* LaScO3(001)–Rh(001) interface: ML-r2SCAN+rVV10 with HSE06 band edges n-type Schottky barrier 2.72 eV
* CaO(001)–Tl(0001) interface: ML-r2SCAN+rVV10 with HSE06 band edges n-type Schottky barrier 2.72 eV
* Sr-terminated SrZrO3(101)–Zn(0001) interface: ML-r2SCAN+rVV10 with HSE06 band edges n-type Schottky barrier 1.76 eV
* Y2O3(110)–TiAl(101) interface: ML-r2SCAN+rVV10 with HSE06 band edges n-type Schottky barrier 1.52 eV
* ZnWO4(010)–Cu3Au(111) interface: ML-r2SCAN+rVV10 with HSE06 band edges n-type Schottky barrier 0.77 eV
* Pd(001) on MgWO4(−111) (wolframite structure): ML-r2SCAN+rVV10 with HSE06 band edges n-type Schottky barrier 1.28 eV
* AlF3(10−10)–Y(0001) interface: ML-r2SCAN+rVV10 with HSE06 band edges n-type Schottky barrier 2.74 eV
* ZnO(10−10)–Na(110) interface: ML-r2SCAN+rVV10 with HSE06 band edges n-type Schottky barrier -0.38 eV